About these data: all values are estimated by a machine-learned model of the named method and are neither calculated nor measured. Some random noise has been added.

Estimated segregation energy per atom (most stable interface position minus a position inside the semiconductor) for Mg occupying one Ge site in the interfacial region of Ru (hcp)/Ge(110) (remark: an idealized interface) (ML-r2SCAN): about -1.7 eV.
If ML-r2SCAN is used for Sb occupying one Si site at the plane of contact between ZrCu5 and Si(111) (remark: an idealized interface), the resulting segregation energy (best interface site versus semiconductor bulk, negative values favour pile-up) is -0.70 eV.
ML-r2SCAN predicts the best-site segregation energy for an extra Na atom between lattice sites placed at the W-on-Ge(111) interface (remark: an idealized interface) to be -0.70 eV.
Density functional theory with ML-r2SCAN puts the segregation energy (minimum dopant energy over interface sites minus its energy within the semiconductor) for an extra Ta atom between lattice sites sitting between the LaIr5 (relaxed from COD 1523280) film and the Si(111) surface (remark: an idealized interface) at -2.4 eV.
System: As occupying one Si site in the interfacial region of RhGe/SiGe(110) (remark: an idealized interface); functional: ML-r2SCAN; best-site segregation energy: -0.9 eV.
We consider a substitutional Ge atom at an interface site in the Pt2Ge/Si(111) stack (remark: an idealized interface), for which the ML-r2SCAN bulk-to-interface transfer energy (dopant energy at the best interface site minus that in the semiconductor) is 0.04 eV.
The entry for Ga at a site normally held by Si in the interfacial region of amorphous Zr0.7La0.3O1.85/Si(001) (remark: an idealized interface; a learned potential made the glass) records the ML-r2SCAN segregation energy (final minus initial energy as the dopant leaves the semiconductor interior for the best interface site) as -0.12 eV.
The value we adopt for the ML-r2SCAN segregation energy (energy change on moving the dopant from inside the semiconductor to its most stable interface site) of Nb at an interstitial site located at the Si(110)/ZrSi2 boundary (remark: an idealized interface) is -1.92 eV.
